Estimates, from a fitted model

ML-estimated band gap [eV]:
Ba2P0.63V3.37Te3O18 | 2.60
Pr0.5Y0.5AlO3 (Pnma) | 6.50
InPSeO3 (P1) | 3.49
La2Se2S | 2.21
barium strontium selenide Ba0.06Sr0.94Se | 3.83
RbNd(AgO2)2 | 1.20
I0.85Br0.15Cl | 1.97
cesium lanthanum telluride CsLaTe2 (I4/mcm) | 2.62
K3La0.98Ce0.02P2O8 | 7.58
RbSb3S5 | 1.89
rubidium potassium thallium chloride Rb0.85K0.15Tl0.9Cl3 | 2.58
Ba7Ca3Nb4Si3O26 | 3.96
CeIrSe2O | 0.56
zinc gallium sulfide Zn0.99Ga0.01S | 3.65
lithium ytterbium lutetium selenide LiYb0.3Lu0.7Se2 | 2.17
NaGd(Te2O5)2 | 3.76
Ag3SCl0.3Br0.7 | 1.15
strontium titanium hafnium oxide SrTi0.91Hf0.09O3 | 3.24
Sb1.99K0.01S3 | 1.73
Cs2Hg3Cl8 | 3.77
YbPO4·H2O | 4.35
Li2S3Ge | 3.26
Ba2Ti4S9F2 | 1.17
samarium lutetium hydride Sm0.9Lu0.1H2.9 | 2.36